Machine-learning estimates, not calculations

Pm-3m SrTiO3(110) on P-4m2 Ga2AsP(112) [zincblende (110)] | ML-predicted r²SCAN+rVV10 | W_sep: 1.24 J m⁻²
hexagonal ZrNi3 (0001) on an orthorhombic KCuO2 (110) substrate | ML-predicted r²SCAN+rVV10 (remark: this method failed a lab check: work of separation) | W_sep: 2.39 J m⁻²
cubic BaMoO3 (100) on a rhombohedral B13C2 (0001) substrate | ML-predicted r²SCAN+rVV10 | W_sep: 3.05 J m⁻²
monoclinic HfTe3 (001) on a cubic RbAu (110) substrate | ML-predicted r²SCAN+rVV10 (remark: this method failed a lab check: work of separation) | W_sep: 0.61 J m⁻²
Fm-3m CaF2(110) on R-3 BiI3(01-12) | ML-predicted r²SCAN+rVV10 | W_sep: 0.31 J m⁻²
cubic SrMg (100) on a cubic CoSi (100) substrate | ML-predicted r²SCAN+rVV10 | W_sep: 2.58 J m⁻²
Fm-3m NiSi2(111) on P63mc BeO(11-20) | ML-predicted r²SCAN+rVV10 (remark: this method failed a lab check: work of separation) | W_sep: 0.46 J m⁻²
Ta (110) on a ZnGa2O4 (001) (spinel structure) substrate | ML-predicted r²SCAN+rVV10 (remark: this method failed a lab check: a work of adhesion's change between two substrates) | W_sep: 2.06 J m⁻²
Fm-3m HoAs(100) on Pm-3m BaMoO3(100) | ML-predicted r²SCAN+rVV10 | W_sep: 2.58 J m⁻²
I4/mcm Zr2Ni(110) on Pa-3 PdSb2(100) | ML-predicted r²SCAN+rVV10 | W_sep: 2.95 J m⁻²
Sn(100) on TaN-ended Ta2N(11−21) (ε-Fe2N structure) | ML-predicted r²SCAN+rVV10 (remark: this method has passed no lab check, and failed one on pairs that react) | W_sep: 2.39 J m⁻²
tetragonal TiAl3 (101) on a cubic V3Si (100) substrate | ML-predicted r²SCAN+rVV10 | W_sep: 3.95 J m⁻²
cubic SrTl (111) on a tetragonal SeO2 (100) substrate | ML-predicted r²SCAN+rVV10 (remark: this method failed a lab check: work of separation) | W_sep: 2.25 J m⁻²
orthorhombic Ca3SiO (100) on a tetragonal Si3Ge (112) [diamond structure (110)] substrate | ML-predicted r²SCAN+rVV10 | W_sep: 1.76 J m⁻²
P4/mmm TiAl(001) on P-3m1 SrZn2P2(10-11) | ML-predicted r²SCAN+rVV10 (remark: this method failed a lab check: work of separation) | W_sep: 2.82 J m⁻²
Fm-3m Pt(110) on R3m InGaZnO4(11-20) | ML-predicted r²SCAN+rVV10 (remark: this method failed a lab check: work of separation) | W_sep: 2.08 J m⁻²
cubic LaMg (110) on an orthorhombic Si2N2O (100) substrate | ML-predicted r²SCAN+rVV10 (remark: this method failed a lab check: work of separation) | W_sep: 3.59 J m⁻²
Fm-3m Co2FeAl(100) on R32 Ni3Se2(10-11) | ML-predicted r²SCAN+rVV10 | W_sep: 2.4 J m⁻²
cubic Cr (111) on a cubic Nb3Al2C (100) substrate | ML-predicted r²SCAN+rVV10 | W_sep: 3.99 J m⁻²
cubic Ti3InN (111) on a hexagonal WC (11-20) substrate | ML-predicted r²SCAN+rVV10 | W_sep: 5.61 J m⁻²
I-42d AgAlS2(103) on Fd-3m Ge(110) | ML-predicted r²SCAN+rVV10 | W_sep: 1.27 J m⁻²
Pd (001) on a TiC (110) (rock salt structure) substrate | ML-predicted r²SCAN+rVV10 (remark: this method has passed no lab check, and failed one on pairs that react) | W_sep: 4.34 J m⁻²
Im-3m Fe(100) on I4/mmm TiAl3(001) | ML-predicted r²SCAN+rVV10 | W_sep: 4.31 J m⁻²
tetragonal TiAl3 (001) on a cubic V3Sb (100) substrate | ML-predicted r²SCAN+rVV10 | W_sep: 3.31 J m⁻²